Q: What does ML-DFT-r2SCAN give for SmAg4Cd(100) surface (F-43m, no. 216)?
A: The surface energy is 1.09 J/m2.

Q: What does ML-DFT-r2SCAN give for the (111) surface of Co20Ag3B6 (Fm-3m)?
A: The surface energy is 1.96 J/m2.

Q: What does ML-DFT-r2SCAN give for ScSbO4(100) surface (Cmc21, no. 36)?
A: The surface energy is 1.19 J/m2.

Task: estimate the ML-DFT-PBEsol result for Nd5NS4(001) surface (C2/m, no. 12).
Answer: surface energy 1.04 J/m2